ML-r2SCAN+rVV10 predicts that glassy H41Fe41Si18 (ρ = 2.031 g/cm³) (remark: a learned potential made the glass) has a Young's modulus of 132 GPa.

ML-r²SCAN predicts that Ru4Cr9 in R-3m has a shear modulus of 105 GPa.